Machine-learning estimates, not calculations

Formula & Symmetry & Case & Method & Remark & Result \\
\hline
monoclinic HfO2 & - & nearest-neighbor pair of La replacing a Hf atom and a Cu_Hf substitution & ML-HSE06 & shallow levels aren't counted & ε(+1/0) referenced to the valence band edge 0.4 eV \\
4H-SiC & P63mc & vacant Si site directly beside the Pd-on-C substitution & ML-estimated HSE06 & shallow levels aren't counted & E(+2/+1) − E_VBM 0.62 eV \\
hafnon, HfSiO4 & - & nearest-neighbour pair of an extra N atom between lattice sites and a single Cu interstitial & surrogate HSE06 & shallow levels aren't counted & E(+2/+1) − E_VBM 2.05 eV \\
bixbyite In2O3 & - & nearest-neighbour pair of La occupying one In site and the N interstitial & ML-estimated HSE06 & shallow levels aren't counted & +2/+1 level, VBM-referenced 1.29 eV \\
diamond-cubic Ge & Fd-3m & carbon atom at an interstitial site beside gallium substituting for germanium & ML-predicted HSE06 & shallow levels aren't counted & (+1/0) level measured from the valence band maximum 0.1 eV \\
α-Al2O3 & R-3c & substitutional Fe on the Al sublattice next to an Al vacancy & ML-estimated HSE06 & shallow levels aren't counted & ε(0/-1) − E_V 1.28 eV \\
silicon & - & one In atom in place of a host Si atom immediately neighbouring O on the Si sublattice & ML-estimated HSE06 & shallow levels aren't counted & E(+1/0) − E_VBM 0.67 eV \\
wurtzite AlN & - & Ag_Al-O_N complex & ML-estimated HSE06 & shallow levels aren't counted & (+1/0) level measured from the valence band maximum 0.53 eV \\
bulk 2H-WSe2 & - & complex of iron at a tungsten site and gallium at a selenium site & ML-estimated HSE06 & shallow levels aren't counted & transition level above valence band (+1/0) 0.21 eV \\
alpha-quartz SiO2 & P3221 & Fe on Si's site next to Mg on Si's site & surrogate HSE06 & shallow levels aren't counted & 0/-1 charge-state transition energy above the VBM 2.68 eV \\
cubic BAs & F-43m & Li_B substitutional defect and an extra F atom between lattice sites side by side & ML-predicted HSE06 & shallow levels aren't counted & -1/-2 charge-state transition energy above the VBM 1.35 eV \\
wurtzite GaN & - & H_i interstitial beside Ba substituting for Ga & surrogate HSE06 & shallow levels aren't counted & +1/0 thermodynamic level (from VBM) 0.54 eV \\
rutile SnO2 & - & interstitial F atom next to Zn substituting for Sn & ML-predicted HSE06 & shallow levels aren't counted & transition level above valence band (-1/-2) 1.62 eV \\
bulk 2H-WS2 & - & Hf on W's site next to a vacancy of W & estimated HSE06 & shallow levels aren't counted & transition level above valence band (0/-1) 0.07 eV \\
wurtzite ZnO & - & C_Zn-Ca_Zn pair & ML-HSE06 & shallow levels aren't counted & +2/0 thermodynamic level (from VBM) 2.24 eV \\
rutile TiO2 & - & As on O's site next to W on Ti's site & surrogate HSE06 & shallow levels aren't counted & ε(-1/-2) − E_V 3.36 eV \\
zinc-blende AlAs & F-43m & Ca_Al-Zn_Al pair & ML-estimated HSE06 & shallow levels aren't counted & transition level above valence band (-1/-2) 0.71 eV \\
beta-Si3N4 & P63/m & 1NN complex of a single C atom replacing Si with an extra K atom between lattice sites & ML-predicted HSE06 & shallow levels aren't counted & ε(+1/0) referenced to the valence band edge 3.14 eV \\
orthorhombic Si2N2O & - & P on Si's site next to Re on Si's site & surrogate HSE06 & shallow levels aren't counted & -2/-3 level relative to the VBM 6.47 eV \\
cubic Y2O3 & Ia-3 & extra N atom between lattice sites immediately neighbouring interstitial H & ML-estimated HSE06 & shallow levels aren't counted & transition level above valence band (-1/-2) 3.97 eV \\
Hf0.5Zr0.5O2 in hafnia's polar orthorhombic form, with Hf and Zr in alternate (001) planes & - & substitutional Al on the Zr site immediately neighbouring an extra Mn atom between lattice sites & surrogate HSE06 & shallow levels aren't counted & transition level above valence band (+5/+4) 0.83 eV \\
Cu2O & Pn-3m & first-neighbour pair formed by one P atom in place of a host Cu atom and one N atom in place of a host O atom & ML-predicted HSE06 & shallow levels aren't counted & transition level above valence band (0/-1) 1.95 eV \\
monoclinic ZrO2 & P21/c & 1NN complex of La occupying one Zr site with an extra K atom between lattice sites & estimated HSE06 & shallow levels aren't counted & energy of the +1/0 transition above the valence band top 0.6 eV \\
CaF2 & Fm-3m & Hf_Ca-Sr_Ca complex & ML-predicted HSE06 & shallow levels aren't counted & transition level above valence band (+2/+1) 7.3 eV \\